{"formula": "amorphous 84ZnO·10.5In2O3·5.5HfO2", "xc": "ML-r2SCAN+rVV10", "remark": "a learned potential made the glass", "mass density [g/cm³]": 6.18}
{"formula": "amorphous Hf68Zr23Ta9 oxynitride with 24% N", "xc": "ML-r2SCAN+rVV10", "remark": "a learned potential made the glass", "mass density [g/cm³]": 8.77}
{"formula": "a-Si0.52Al0.32Ca0.16O1.061N0.413", "xc": "ML-r2SCAN+rVV10", "remark": "a learned potential made the glass", "mass density [g/cm³]": 2.83}
{"formula": "Zr57Co29B7C7 metallic glass", "xc": "ML-r²SCAN", "remark": "a learned potential made the glass", "mass density [g/cm³]": 6.96}